Estimated by a model fitted to DFT

surrogate r²SCAN+rVV10 gives the cubic NiAl(110)/cubic ThRh₃(110) interface an interfacial work of separation of 4.29 J/m^2. surrogate r²SCAN+rVV10 gives the cubic ZnGa₂O₄(110)/cubic LiBr(100) interface an interfacial work of separation of 0.82 J/m^2. surrogate r²SCAN+rVV10 predicts that I4/mcm CuAl2(110) on P-3m1 HfS2(0001) (remark: this method failed a lab check: work of separation) has an interfacial work of separation of 0.61 J/m^2. surrogate r²SCAN+rVV10 gives the cubic ZrOS(110)/cubic BAs(110) interface an interfacial work of separation of 1.11 J/m^2. surrogate r²SCAN+rVV10 predicts that Cmcm Nb2B3(010) on P63/mmc Hf(0001) has an interfacial work of separation of 4.28 J/m^2. surrogate r²SCAN+rVV10 gives the cubic TbHg(100)/monoclinic ZnSiO₃(110) interface (remark: this method failed a lab check: work of separation) an interfacial work of separation of 2.42 J/m^2. surrogate r²SCAN+rVV10 predicts that the cubic BAs(111)A/hexagonal WSe₂(0001) interface has an interfacial work of separation of 0.36 J/m^2. surrogate r²SCAN+rVV10 predicts that the orthorhombic Zr₃AlN(021)/orthorhombic CsO(011) interface (remark: this method failed a lab check: work of separation) has an interfacial work of separation of 0.45 J/m^2. surrogate r²SCAN+rVV10 gives the rhombohedral Y₂C(101̄4)/cubic Au(110) interface an interfacial work of separation of 3.22 J/m^2. surrogate r²SCAN+rVV10 gives the tetragonal ZnIn₂Se₄(100)/cubic Si(100) interface an interfacial work of separation of 1.42 J/m^2. surrogate r²SCAN+rVV10 gives the orthorhombic Ag₃PS₄(100)/tetragonal AgAlTe₂(101) interface an interfacial work of separation of 0.7 J/m^2. surrogate r²SCAN+rVV10 predicts that the orthorhombic BiF₃(100)/orthorhombic Ag₂O₃(110) interface has an interfacial work of separation of 0.81 J/m^2.